monoclinic Mg₁₂Cd₄Se₁₅ (C2/m), point defect As_{Se} | an ML model of the study of a defect (r²SCAN+rVV10, against HSE06's band edges) (remark: further charges may be stable) | defect's formation energy in mid-gap, under the growth that favours it 0.40 eV
cubic Mn₇Ni₁₇Sn₈ (Fm3̄m) | ML-HSE06 | predicted band gap 0.00 eV
Rh3Sn2 (R-3m), Rh and Sn on each other's sites, charge: 0 | ML-r2SCAN | energy to exchange two nearby atoms 2.41 eV
BeAl₂O₄(101) covered by TiN(001) | ML-r²SCAN+rVV10 with HSE06 band edges | electron barrier 3.65 eV
monoclinic CaMg₄Zn₄Se₃S₆ (C2/m) | ML-r2SCAN | mean electron effective mass 0.269 m_e
triclinic Si₈H₁₅N₃S (P1̄) | ML-r²SCAN+rVV10 | predicted band gap 3.52 eV
orthorhombic Mg₂ScPN₄ (Pmn2₁) | ML-HSE06 | predicted band gap 4.22 eV
hexagonal Pt₂Te₃S (P6₃mc), (101̄0) surface | ML-r2SCAN | work function 5.01 eV
amorphous Zr63Si37 oxide | ML-r²SCAN+rVV10 (remark: a learned potential made the glass) | density 4.26 g/cm³
rhombohedral ZnGeSeO₆ (R3), (101̄4) surface | ML-r2SCAN | surface energy 0.84 J/m2
orthorhombic BaAl₂Te₂O₂ (Cccm) | ML-r²SCAN+rVV10 | mean electron effective mass 0.42 m_e
AcNbCuRuO9 (P-1), O migration by the vacancy mechanism, charge: -2, path: the easiest | ML-HSE06 on a learned potential's paths | migration barrier 0.77 eV